Machine-learning estimates, not calculations

Calculations on the P6_3/mmc CaIn2P2(0001)/P-3m1 SrZn2As2(0001) interface with ML-r2SCAN+rVV10 yield a work of interfacial separation of 1.2 J/m2. Calculations on the Fm-3m DyH2(111)/P4_2/m PdS(101) interface with ML-r2SCAN+rVV10 (remark: this method failed a lab check: work of separation) yield a work of interfacial separation of 2.11 J/m2. With ML-r2SCAN+rVV10, we obtain for the Cmcm YGe3(010)/Pa-3 CuS2(100) interface a work of interfacial separation of 2.34 J/m2. Calculations on the P6_3/mmc Os(0001)/Pnma BaI2(101) interface with ML-r2SCAN+rVV10 (remark: this method failed a lab check: work of separation) yield a work of interfacial separation of 0.71 J/m2. Calculations on the Fm-3m NdTe(100)/F-43m InP(110) interface with ML-r2SCAN+rVV10 (remark: this method failed a lab check: work of separation) yield a work of interfacial separation of 0.86 J/m2. With ML-r2SCAN+rVV10, we obtain for the Fm-3m RbH(100)/Fm-3m NaF(100) interface a work of interfacial separation of 0.22 J/m2. With ML-r2SCAN+rVV10, we obtain for the Pm-3m Ni3Ge(100)/P6_3/mcm Ti5Si3(10-10) interface a work of interfacial separation of 5.71 J/m2. Calculations on the Pnma YAlO3(001)/R-3c NdAlO3(11-20) interface with ML-r2SCAN+rVV10 yield a work of interfacial separation of 3.41 J/m2. Calculations on the R-3m Bi2Te3(0001)/P2_1/m PbTi3O7(001) interface with ML-r2SCAN+rVV10 yield a work of interfacial separation of 0.29 J/m2. With ML-r2SCAN+rVV10, we obtain for the Fd-3m LaMg2(110)/P6_3/mmc Zr2InN(0001) interface a work of interfacial separation of 2.38 J/m2. With ML-r2SCAN+rVV10, we obtain for the I4/mmm NbGa3(112)/Pnma Nb2C(100) interface a work of interfacial separation of 3.71 J/m2. With ML-r2SCAN+rVV10, we obtain for Fm-3m Rb2Te(110) on R-3m CuInO2(01-12) a work of interfacial separation of 0.79 J/m2. Calculations on the Fm-3m Rh(100)/Fdd2 PdF4(110) interface with ML-r2SCAN+rVV10 (remark: this method failed a lab check: work of separation) yield a work of interfacial separation of 2.47 J/m2. Calculations on the P6_3/mmc Nb2GaC(0001)/C2/m NbSb2(10-1) interface with ML-r2SCAN+rVV10 yield a work of interfacial separation of 2.71 J/m2. With ML-r2SCAN+rVV10, we obtain for the Fm-3m TaC(100)/Fm-3m Rb2SnCl6(100) interface (remark: this method failed a lab check: work of separation) a work of interfacial separation of 0.34 J/m2. With ML-r2SCAN+rVV10, we obtain for the Pnma CoB(210)/I4_1md NbAs(001) interface a work of interfacial separation of 4.6 J/m2. With ML-r2SCAN+rVV10, we obtain for Fm-3m Pt(111) on P63/mmc MoSe2(0001) (remark: this method failed a lab check: work of separation) a work of interfacial separation of 1.25 J/m2. Calculations on Pm-3m Ni3Ge(100) on F-43m BeS(110) with ML-r2SCAN+rVV10 (remark: this method failed a lab check: work of separation) yield a work of interfacial separation of 2.18 J/m2. With ML-r2SCAN+rVV10, we obtain for the P2_1/c PrCuS2(001)/Pca2_1 ZrO2(110) interface a work of interfacial separation of 1.09 J/m2. Calculations on the R-3m MoB2(10-11)/Pnma GeS(100) interface with ML-r2SCAN+rVV10 (remark: this method failed a lab check: work of separation) yield a work of interfacial separation of 2.08 J/m2. Calculations on the P6_3/mmc Pm(0001)/Pnma PdGe(111) interface with ML-r2SCAN+rVV10 yield a work of interfacial separation of 3.18 J/m2. With ML-r2SCAN+rVV10, we obtain for P213 CoSi(110) on P63/mcm Hf5Ge3(10-10) a work of interfacial separation of 4.02 J/m2. Calculations on Ca(111) on N-terminated δ-MoN-structured MoN(11−20) with ML-r2SCAN+rVV10 (remark: this method has passed no lab check, and failed one on pairs that react) yield a work of separation (WoS) of 2.64 J/m2. Calculations on R-3c RhF3(01-12) on Ima2 Ca2Ga2O5(010) with ML-r2SCAN+rVV10 yield a work of interfacial separation of 2.22 J/m2. With ML-r2SCAN+rVV10, we obtain for the Pm-3m NbIr3(111)/P4/nmm ThOS(001) interface (remark: this method failed a lab check: work of separation) a work of interfacial separation of 1.98 J/m2. Calculations on the Pm-3m AuZn(100)/R-3m MoB2(10-14) interface with ML-r2SCAN+rVV10 yield a work of interfacial separation of 3.04 J/m2. With ML-r2SCAN+rVV10, we obtain for the F-43m BN(110)/P3_121 GeO2(10-10) interface a work of interfacial separation of 1.73 J/m2. Calculations on Fm-3m Ir(111) on I41/amd ThCl4(101) with ML-r2SCAN+rVV10 (remark: this method failed a lab check: work of separation) yield a work of interfacial separation of 0.6 J/m2. Calculations on Fm-3m RbF(100) on R-3m NaInS2(10-14) with ML-r2SCAN+rVV10 yield a work of interfacial separation of 0.47 J/m2. With ML-r2SCAN+rVV10, we obtain for the I-42d CuInSe2(110)/Fdd2 Au2O3(110) interface a work of interfacial separation of 2.08 J/m2. Calculations on the Cmce Ga(111)/P-6m2 NbN(10-10) interface with ML-r2SCAN+rVV10 yield a work of interfacial separation of 1.59 J/m2. Calculations on the I4/m Hf5Te4(110)/R-3m Y2C(10-14) interface with ML-r2SCAN+rVV10 yield a work of interfacial separation of 2.08 J/m2.